Estimated by a model fitted to DFT

Crystal  Functional  Remark  Interface separation energy [J/m2]
film of CoSi₂ (111) on NiSi (001)  ML-estimated r2SCAN+rVV10  -  2.93
film of LaB₆ (111) on ScPd₃ (111)  ML-estimated r2SCAN+rVV10  -  3.51
film of Cr₃C₂ (001) on LaZn (110)  ML-estimated r2SCAN+rVV10  -  3.17
film of CuAl₂ (110) on cubic ZrO₂ (111)  ML-estimated r2SCAN+rVV10  this method failed a lab check: work of separation  1.05
film of V₆C₅ (0001) on LaPd₃ (111)  ML-estimated r2SCAN+rVV10  -  3.28
film of SrBiO₃ (101̄) on RbDyO₂ (0001)  ML-estimated r2SCAN+rVV10  -  0.51
film of Nb₃B₂ (111) on CaO (100)  ML-estimated r2SCAN+rVV10  this method failed a lab check: work of separation  1.19
film of Ta₃B₂ (100) on Mo (100)  ML-estimated r2SCAN+rVV10  -  6.47